Estimates, from a fitted model

Columns: ML-estimated highest Γ-point phonon frequency [cm^-1]; ML-estimated average atomic volume [Å³]
SbTmO4 780, 12.36
Mn₃Si₀.₃₁P₀.₆₉ 450, 12.22
KNa₈H₃P₂Ag₂F₂ 980, 18.52
Pd₂S 380, 15.41
TeAsAu 210, 24.6
Sm₂MgCo₂SnO₈ 710, 12.11
CaIr0.4Pt0.6O3 670, 11.35
Ba₁₂Ti₂Ni₃S₃O₂₈ 1000, 15.69
Cs2LiFeN6F6 1400, 16.97
Sc0.95Fe0.05F3 580, 15.88
ScGeSi 370, 17.28
Ba5O2(PO4)2 1000, 16.37
Mg3ZnNb2O9 800, 10.81
B0.04Lu1.96Ge2O7 940, 12.60
Nb₇B₆N₃ [Cmmm, #65] 790, 10.42
Cs0.75Rb0.25VOF4 [Pnma] 1000, 17.07
HfSiO 500, 13.39
Gd₃W(FO₂)₃ 870, 12.87
CeLiH₄N₃ 2900, 9.54
Ca₃ScCrO₆ 640, 12.05
praseodymium orthotantalate 820, 13.37
Ba₂Co₀.₈Fe₀.₂Ru₀.₉O₆ 690, 13.42
Ag₂AsNO₆ 1300, 13.02
PrCr₂Ge₂B 510, 15.64